As for Hg3 Rb2 S8 Si2, its ML-estimated band gap energy is 2.8 eV.
As for Ag2 Br6 Re1, its ML-estimated formation enthalpy is -0.49 eV per atom.
As for Ge3 Sc2 Sm2, its ML-estimated bulk modulus is 62 GPa.
As for Ag₁.₉₅Zn₁.₁Sn₀.₉₆Te₀.₂₄S₃.₇₆, its ML-estimated band gap energy is 1.8 eV.